Estimates, from a fitted model

ML-estimated band gap [eV]
Cu<sub>1.28</sub>Ca<sub>1.72</sub>O<sub>4</sub> (Fd-3m, no. 227): 1.2
YNaK<sub>2</sub>I<sub>6</sub> (P2<sub>1</sub>/c, no. 14): 3.6
OsZnLu<sub>2</sub>Se<sub>6</sub>: 0.76
CeS<sub>3</sub>Tb: 1.3
Rb2LiC3Se3O9F9: 5.3
BaFe<sub>1.73</sub>Ga<sub>0.06</sub>Se<sub>3</sub>: 0.28
Na4Zr3Se7.5S7.5: 2.0
SnMoO4 (P213): 2.2